Machine-learning estimates, not calculations

According to ML-r²SCAN, the In–vacancy pair moving on the C sublattice in SiC [P6_3mc] (4H, 2- charge state) has a migration barrier of 4.85 eV.

According to ML-r²SCAN, migration of the Re interstitial in ZrO2 [P4_2/nmc] (tetragonal, 2+ charge state) has a migration barrier of 2.31 eV.